Machine-learning estimates for materials that may not exist (not calculations):

According to ML-DFT-r2SCAN, Be1 O10 Rb3 Re1 Zr2 (space group Pmc21, #26) has a bulk modulus K of 86 GPa.